Machine-learning estimates, not calculations

Pnma Ir3Si4(100) on Fm-3m CaO(100) by ML-estimated r2SCAN+rVV10 (remark: this method failed a lab check: work of separation) → work of separation 1.11 J/m²
antiperovskite Ti3InN(111)/cuprite Cu2O(111) interface by ML-estimated r2SCAN+rVV10 (remark: this method failed a lab check: work of separation) → work of separation 4.31 J/m²
Co(0001) on Ca-terminated CaTiO3(010) by ML-estimated r2SCAN+rVV10 (remark: this method failed a lab check: a work of adhesion's change between two substrates) → work of separation 1.17 J/m²
orthorhombic Ta3I7(001)/cubic Ag2O(100) interface by ML-estimated r2SCAN+rVV10 → work of separation 0.53 J/m²
cubic ZrRu(100)/cubic MgAl2O4(100) interface by ML-estimated r2SCAN+rVV10 (remark: this method failed a lab check: work of separation) → work of separation 2.82 J/m²
Pmmm KAuO2(001) on F-43m YNiSb(110) by ML-estimated r2SCAN+rVV10 → work of separation 0.4 J/m²
cubic SrCl2(111)/antifluorite Na2O(111) interface by ML-estimated r2SCAN+rVV10 → work of separation 0.2 J/m²
CsCl-type PrCd(100)/trigonal MgO2H2(0001) interface by ML-estimated r2SCAN+rVV10 (remark: this method failed a lab check: work of separation) → work of separation 0.57 J/m²